Estimates, from a fitted model

For each compound: ML-estimated highest Raman-active frequency [cm⁻¹]; ML-estimated enthalpy of formation [eV atom⁻¹]
LiMg2Zr2P3O14: 1179 -3.1
Ba2MnRuO6: 705 -2.3
Ag3SbSe3: 216 -0.18
Mn(H2PO4)2·2H2O: 3305 -1.7
Mg0.994Cr3.73Al0.003O2.271: 516 -1.4
LaTaS4: 406 -1.7
RbSeC2: 1859 -0.11
LiTc3Br13: 350 -0.73
Mn2Si: 417 -0.33
SrCa2P2: 257 -1.3
Ca2NiTeO6 (space group R-3m, no. 166): 748 -2.3
BiH2FO2: 2396 -1.4
Sr3ScFeO6: 636 -3.0
AgFe(SO4)2: 1247 -1.4
Co3.97Fe0.03Nb2O9: 788 -2.0
Ba2Y3NbCu2O11: 752 -3.0
MnTlTe2: 174 -0.39
ZnPtF4: 584 -1.9
Cr2NiSe4: 277 -0.62
LaCo3B4O12: 1328 -2.4
Li2Ca(WS4)2: 510 -1.0
PC12: 1582 0.10
W0.95Mo0.05H1.96N0.02: 1711 0.10
Y2Ti3N6: 759 -1.7